Estimates for ideal, clean interfaces

Formula, Functional, Remark, Work of separation [J/m²]
La(111) [Fm3̄m] on CaIn₂P₂(0001) [P6₃/mmc], ML-r²SCAN+rVV10, this method failed a lab check: work of separation, 2.37
CaO(100) [Fm3̄m] on RuGa₂(001) [Fddd], ML-r²SCAN+rVV10, -, 0.95
LuIr₂(100) [Fd3̄m] on PdAs₂(100) [Pa3̄], ML-r²SCAN+rVV10, -, 2.9
Li₃Sb(100) [Fm3̄m] on NiSi₃P₄(100) [I4̄2m], ML-r²SCAN+rVV10, -, 1.1